Properties predicted by machine learning for known or invented materials (not simulated directly).

ML-DFT (r2SCAN) run on barium tin phosphide (BaSnP) (No. 129) finished: bulk modulus = 36.7 GPa
ML-DFT (r2SCAN) run on Zn3Ir2Pd3Pt intermetallic (No. 12) finished: formation energy = -0.27 eV atom⁻¹
ML-hybrid DFT (HSE06) run on Ga4Cu2Sn intermetallic (No. 2) finished: estimated bandgap = 0.00 eV
ML-DFT (PBEsol) run on barium radium gallium oxide (Ba2Ra2Ga6O13) (No. 64) finished: modulus of rigidity (G) = 32.0 GPa